Machine-learning estimates, not calculations

Compound  Space group  System  Method  Migration barrier [eV]
SiC  P63mc  Mn migration by the interstitial mechanism, 4H, charge +1  ML-predicted r2SCAN  3.27
zinc-blende ZnSe  F-43m  diffusion of interstitial Mo, q=+1  ML-predicted HSE06  0.73
fcc Ag  Fm-3m  vacancy-assisted diffusion of substitutional F on Ag sites  ML-predicted r2SCAN  0.47
tetragonal SnO  P4/nmm  diffusion of interstitial vanadium, q=+2  estimated r2SCAN  0.9
wurtzite ZnO  P63mc  diffusion of interstitial Lu, q=+3  ML-estimated r2SCAN  1.12
monoclinic ZrO2  P21/c  diffusion of interstitial vanadium, q=0  ML-r2SCAN  2.64
In2O3  Ia-3  Ni migration by the interstitial mechanism, bixbyite, charge 0  estimated r2SCAN  1
orthorhombic YF3  Pnma  vacancy-assisted diffusion of substitutional I on F sites, q=-1  estimated r2SCAN  2.93